Output of a DFT surrogate for possibly hypothetical materials (not calculations)

Formula; Space group; Theory; Remark; Minimum lattice thermal conductivity [W/(m K)]
IrTe5; C2/m; ML-r²SCAN; probably metallic, and in good metals electrons carry most of the heat; 0.38
La15Ti4O24; P-1; ML-r2SCAN+U; -; 1.0
Sc2NiCu3; No. 194; ML-r²SCAN; probably metallic, and in good metals electrons carry most of the heat; 1.0
Mg4HgGe2S7; Cc; ML-r²SCAN; -; 0.60
TiPtAg; Cmcm; ML-r²SCAN; probably metallic, and in good metals electrons carry most of the heat; 0.76
BaCaH8N4; P21/c; ML-r²SCAN; -; 0.9
PtAs2S6; No. 5; ML-r2SCAN+rVV10; -; 0.51
NaNH2; P21/m; ML-r2SCAN+rVV10; -; 1.3
YIn2Ga; P4/mmm; ML-r²SCAN; probably metallic, and in good metals electrons carry most of the heat; 0.57
Y2Zn2Ni4Sb3Ir2; No. 13; ML-r²SCAN; probably metallic, and in good metals electrons carry most of the heat; 0.74
Tb2Rh2Zn3Ga; No. 8; ML-r²SCAN; probably metallic, and in good metals electrons carry most of the heat; 0.60
Na2PuUTl2Cl12; P2/m; ML-r2SCAN+U+rVV10; -; 0.28
Be5Zn2In; No. 140; ML-r²SCAN; probably metallic, and in good metals electrons carry most of the heat; 1.3
CaYZn2Ni2; No. 6; ML-r²SCAN; probably metallic, and in good metals electrons carry most of the heat; 0.70
Mg45TiZn4Co4; No. 1; ML-r²SCAN; probably metallic, and in good metals electrons carry most of the heat; 0.9
CsYF4; No. 60; ML-r2SCAN+rVV10; -; 0.59